Within ML-r2SCAN, the (1-20) surface of Ba3GaN3HF (space group P-1) is found to have an ionization energy of 2.3 eV.

Within ML-r²SCAN with HSE06 band edges, a film of MgRh on Si(100) (remark: this method failed a lab check) is found to have a Schottky barrier height for electrons of 0.5 eV.

Dy3Ni4Sb3Pt3O18 (space group P63/m) was studied in ML-r2SCAN, where its modulus of rigidity (G) equals 63 GPa.

amorphous YPO4 on Ge was studied in ML-r²SCAN with hybrid band edges (remark: a learned potential made the glass; this method failed a lab check), where its CBO (YPO4 relative to Ge) equals 3.9 eV.

a film of VPt on α-Ga2O3(0001) was studied in ML-r²SCAN with HSE06 band edges (remark: this method failed a lab check), where its Schottky barrier height for electrons equals 0.6 eV.

Within ML-HSE06, the (001) facet of tetragonal inverse spinel Zn2GeO4 (from the bulk band edges) is found to have an ionization energy of 7.4 eV.

The (111) facet of Al2PS (space group Pnma) was studied in ML-r²SCAN+rVV10, where its work function Φ equals 4.3 eV.

amorphous B43Ir38P19 was studied in ML-r2SCAN (remark: a learned potential made the glass), where its mass density ρ_m equals 11.2 g cm⁻³.